compound, symmetry, theory, remark, highest phonon wavenumber at q = 0 (without LO–TO splitting) [cm⁻¹]
Ru10Ga8Al2Hf3, "P4/mmm, tetragonal", ML-r²SCAN, without LO-TO splitting, 329
IrIn, "Pmma, orthorhombic", ML-r²SCAN, without LO-TO splitting, 194
beryllium silicon nitride (BeSiN2), "P212121, orthorhombic", ML-r²SCAN, without LO-TO splitting, 1006
Ca3SiP4, "Pnma, orthorhombic", ML-HSE06, without LO-TO splitting, 528